Surrogate-model predictions

ferroelectric orthorhombic hafnia, Va_Hf–In_Hf by surrogate DFT-HSE06 (remark: shallow levels aren't counted) -> trap level E_t − E_v (1-/2-) 1.87 eV
monoclinic zirconium dioxide in P2_1/c, #14, Be_i–C_O by ML-DFT-HSE06 (remark: shallow levels aren't counted) -> trap level E_t − E_v (6+/0) 2.4 eV
zinc-blende SiGe, K_i–As_Ge, ordered arrangement of the alloy atoms by ML-predicted DFT-HSE06 (remark: shallow levels aren't counted) -> trap level E_t − E_v (2+/0) 0.85 eV
β-gallium(III) oxide, Zn_Ga–Nb_Ga by ML-predicted DFT-HSE06 -> binding energy E_b (> 0 is attractive) for Nb_Ga^2+ + Zn_Ga^1- ⇌ (Nb_Ga–Zn_Ga)^1+ 1.07 eV
3C-silicon carbide in F-43m, #216, Li_i–Cr_i by surrogate DFT-HSE06 -> binding energy E_b (> 0 is attractive) for Cr_i^0 + Li_i^1+ ⇌ (Cr_i–Li_i)^1+ 0.56 eV
CdTe in F-43m, F migration by the vacancy mechanism, zinc-blende, on Te's site, paired with a vacancy of Te, charge +1 by surrogate DFT-HSE06 -> migration barrier 1.72 eV
zirconium orthosilicate (ZrSiO4) in I4_1/amd, #141, Li_Si–Li_Si by ML-DFT-HSE06 -> binding energy E_b (> 0 is attractive) for Li_Si^2- + Li_Si^2- ⇌ (Li_Si–Li_Si)^4- -0.07 eV
hexagonal lanthana in P-3m1, #164, Zr_La–Zn_La by ML-predicted DFT-HSE06 (remark: shallow levels aren't counted) -> trap level E_t − E_v (3-/4-) 5.01 eV
alpha-aluminum oxide, Y_Al–Se_O by ML-predicted DFT-HSE06 -> binding energy E_b (> 0 is attractive) for Se_O^0 + Y_Al^0 ⇌ (Se_O–Y_Al)^0 0.16 eV
rutile stannic oxide in P4_2/mnm, #136, Co_i–Sb_Sn by ML-DFT-HSE06 (remark: shallow levels aren't counted) -> trap depth E_c − E_t (4+/3+) 2.64 eV
BN in F-43m, Fe on B's site next to a vacancy of B by estimated DFT-HSE06 -> binding energy E_b (> 0 is attractive) for Fe_B^1+ + Va_B^0 ⇌ (Fe_B–Va_B)^1+ 1.54 eV
α-quartz germania, Fe_i–Ge_O by ML-predicted DFT-HSE06 (remark: shallow levels aren't counted) -> trap level E_t − E_v (1+/0) 3.3 eV